Machine-learning estimates for real and hypothetical materials

We ran ML-r²SCAN+rVV10 on LaInO₃(010) covered by Au(001) (remark: this method failed a lab check) and found that its separation work is 1.6 J m⁻².
When diamond-type C(111) covered by TiAl(101) is calculated with ML-r²SCAN+rVV10 (remark: this method failed a lab check), the separation work is 2.1 J m⁻².
When Sc₂Si₂O₇(110) covered by La(001) is calculated with ML-r²SCAN+rVV10 (remark: this method failed a lab check), the separation work is 1.3 J m⁻².
When V-terminated V₃Si(001) covered by CuZn(110) is calculated with ML-r²SCAN+rVV10 (remark: this method failed a lab check), the separation work is 3.4 J m⁻².
We ran ML-r²SCAN+rVV10 on MgO(001) covered by Cr(110) (remark: this method failed a lab check) and found that its separation work is 0.9 J m⁻².
We ran ML-r²SCAN+rVV10 on Tl(0001) on Sr-ended SrHfO3(101) (orthorhombic perovskite structure) (remark: this method failed a lab check) and found that its separation work is 0.6 J m⁻².
We ran ML-r²SCAN+rVV10 on MgTiO₃(0001) covered by Pd(001) (remark: this method failed a lab check) and found that its separation work is 1.0 J m⁻².
When GaN(101̄0) covered by Ir(111) is calculated with ML-r²SCAN+rVV10 (remark: this method failed a lab check), the separation work is 2.4 J m⁻².
We ran ML-r²SCAN+rVV10 on MoSi₂(110) covered by Pd(111) (remark: this method failed a lab check) and found that its separation work is 4.4 J m⁻².
When Pt₂Si(100) covered by Ga(010) is calculated with ML-r²SCAN+rVV10 (remark: this method failed a lab check), the separation work is 2.6 J m⁻².
We ran ML-r²SCAN+rVV10 on LiCl(001) covered by Tl(0001) (remark: this method failed a lab check) and found that its separation work is 0.3 J m⁻².
When CaSnO₃(001) covered by Cd(0001) is calculated with ML-r²SCAN+rVV10 (remark: this method failed a lab check), the separation work is 0.8 J m⁻².
When V₂C(111) covered by Pd(111) is calculated with ML-r²SCAN+rVV10 (remark: this method failed a lab check), the separation work is 4.1 J m⁻².
When Ir(001) on HfC(001) (rock salt structure) is calculated with ML-r²SCAN+rVV10 (remark: this method failed a lab check), the separation work is 3.9 J m⁻².
We ran ML-r²SCAN+rVV10 on CuZn(110) on MgAl2O4(001) (spinel structure) (remark: this method failed a lab check) and found that its separation work is 0.6 J m⁻².
We ran ML-r²SCAN+rVV10 on B-terminated ReB₂(0001) covered by Mg(0001) (remark: this method failed a lab check) and found that its separation work is 2.2 J m⁻².